Estimates, from a fitted model

# ML-estimated volume per atom V₀ [Å³]; ML-estimated formation enthalpy [eV/atom]; ML-estimated bulk modulus [GPa]; ML-estimated modulus of elasticity [gigapascals]; ML-estimated total thermal conductivity [W/(m K)]
Bi1 Cl5 K2 O20 = 14.86 -0.43 21.2 28.1 1.1
Ca3NiPtO6 = 12.05 -2.27 141 164 2.3
Cd12 Pt7 = 19.33 -0.34 109 97 68
Bi2 Cl1 N1 O8 Te1 = 15.31 -0.99 44.7 52 0.9
Ba1 Sc2 Se4 (Pnma, No. 62) = 25.7 -2.07 59 78 1.5
K2FeN6H2C5O2 = 15.61 -0.41 19.9 26.3 1.8
Al1 H1 S4 Zn2 = 18.96 -0.99 57 72 3.5
La2MgNiSe5 = 23.5 -1.62 61 75 1.0
Al3 I1 Na4 O12 Sn3 = 17.07 -2.40 67 67 3.0
Li2 O19 P3 Sb7 = 14.58 -1.94 38.5 55 1.7
ScRe2Ge2 = 16.04 -0.45 179 234 7.3
Au2SiY (Fm-3m) = 18.81 -0.71 119 80 17
Cl17 O6 Y12 = 21.7 -2.87 45.7 57 2.3
Cu1 Ta2 Te12 Tl3 = 31.2 -0.26 26.3 31.2 0.63
Ag1 Br1 Cl1 Ga5 H4 N1 = 17.19 -0.44 28.9 34.2 1.3
Cl2 Co6 O12 S3 = 13.54 -1.38 62 73 2.7
Hg1 K6 Se4 = 33.2 -1.18 20.6 24.8 0.9
B1 Br15 Y10 = 29.4 -1.82 30.6 37.6 0.79
ZrSnS = 20.2 -1.26 110 152 20
H2 O5 Te1 Zn1 = 10.02 -1.30 78 103 2.7
Ag<sub>9.5</sub>K<sub>0.5</sub>Te<sub>4</sub>Br<sub>3</sub> = 25.3 -0.32 37.3 27.5 0.19
Fe4 Hf4 Si7 = 14.09 -0.68 174 265 4.5
BaSi4 = 22.0 -0.29 57 90 12
Mn4 O15 P4 Tl2 = 13.45 -2.31 66 83 1.8
Br1 Se1 Tb1 = 30.4 -2.14 27.6 40.4 1.8
Ca1 Dy7 Fe8 O24 = 11.40 -2.84 189 220 4.1
F7 Hg1 Sb1 = 14.59 -2.07 33.8 37.1 1.3
O<sub>0.03</sub>Se<sub>0.97</sub> = 27.5 0.01 14.2 23.8 1.1
Al3 Bi4 Lu1 Se14 Sr2 = 26.9 -1.01 38.9 52 0.43
Cl6 Na2 Pt1 = 23.8 -1.29 17.4 20.7 1.2
TeN4O2 = 14.39 0.06 21.9 31.1 1.7
Ca1 H4 Ni1 Zn1 = 10.31 -0.36 55 97 2.6